Surrogate-model predictions for known or invented materials (not calculations).

1. Rh5HfLa4 in P4/mmm, no. 123: ML-r²SCAN resistivity × MFP along the best axis 14.8 ×10⁻¹⁶ Ω m²
2. AgNdBr4 in P-1, no. 2: ML-HSE (remark: 4f levels left out) predicted Eg^dir 3.88 eV